Machine-learning estimates, not calculations

## sinoite (Si2N2O), Cd occupying one Si site next to one Co atom in an interstitial position
ML-estimated HSE06 results
binding energy in the neutral charge state: 5.97 eV